Task: estimate the ML-DFT (r2SCAN) result for amorphous Mg52Si26Al22 oxide (remark: a learned potential made the glass).
Answer: formation energy -2.96 eV atom⁻¹

Task: estimate the ML-DFT (r2SCAN) result for a-Si0.78Sr0.22O1.78 (remark: a learned potential made the glass).
Answer: formation energy -3.01 eV atom⁻¹

Task: estimate the ML-DFT (r2SCAN) result for amorphous Y53As47 oxide (remark: a learned potential made the glass).
Answer: formation energy -2.90 eV atom⁻¹

Q: What does ML-r2SCAN+D3 give for a-P18S15Si18Te49 (remark: a learned potential made the glass)?
A: The formation energy is -0.09 eV atom⁻¹.

Task: estimate the ML-r2SCAN+D3 result for a-Ge46Se15Si13Te26 (remark: a learned potential made the glass).
Answer: formation energy 0.02 eV atom⁻¹

Q: What does ML-DFT (r2SCAN) give for a-Si0.51Al0.25Sr0.24O1.635 (remark: a learned potential made the glass)?
A: The formation energy is -3.11 eV atom⁻¹.

Q: What does ML-DFT (r2SCAN) give for amorphous Si45Sc36La19 oxynitride with 27% N (remark: a learned potential made the glass)?
A: The formation energy is -2.81 eV atom⁻¹.

Q: What does ML-r2SCAN+D3 give for a-As21Ge21Se31Te27 (remark: a learned potential made the glass)?
A: The formation energy is -0.01 eV atom⁻¹.

Task: estimate the ML-r2SCAN+D3 result for a-As17Se63Si20 (remark: a learned potential made the glass).
Answer: formation energy -0.25 eV atom⁻¹

Q: What does ML-r2SCAN+D3 give for a-S46Si37Te17 (remark: a learned potential made the glass)?
A: The formation energy is -0.42 eV atom⁻¹.

Task: estimate the ML-DFT (r2SCAN) result for melt-quenched amorphous 93.9SiO2-5.1TiO2-1Y2O3 (mol%) (remark: a learned potential made the glass).
Answer: formation energy -2.95 eV atom⁻¹

Q: What does ML-DFT (r2SCAN) give for a-SiYMgOxNy (Si:Y:Mg = 56:23:21, O:N = 64:36) (remark: a learned potential made the glass)?
A: The formation energy is -2.42 eV atom⁻¹.